glassy Si0.68P0.32O2.16
functional: ML-DFT-r2SCAN
remark: a learned potential made the glass
static relative permittivity: 4.16

In0.125Al0.875As/In0.3125Ga0.6875Sb on InP(001)
functional: ML-HSE06 with spin–orbit coupling
remark: this method failed a lab check
conduction band discontinuity ΔEc (positive if higher in In0.3125Ga0.6875Sb): 0.00 eV

Mg14NiZn (P4/nmm)
functional: ML-DFT-r2SCAN
plasma frequency: 5.96 eV

ordered Hf0.5Ti0.5NiGe2 (P4mm)
functional: ML-DFT-r2SCAN
ΔHf: -0.47 eV atom⁻¹

Rh3Zn2Bi (P-62m)
functional: ML-DFT-PBEsol
resistivity ρ at 300 K: 15.7 micro-ohm cm

amorphous SiO2/HfO2 interface modified by an oxide layer of 50 at.% La and 50 at.% Tl on a cation basis
functional: ML-DFT-r2SCAN
remark: a learned potential made the glass; this method failed a lab check; the HfO2 is largely crystalline
threshold voltage shift: -0.916 V

In2AlAs3 (I4cm)
functional: ML-r2SCAN+rVV10
electron effective mass: 0.083 m_e

V3Sb on GaN(0001)
functional: ML-r2SCAN with HSE06 band edges
remark: this method failed a lab check
n-type barrier height: 0.42 eV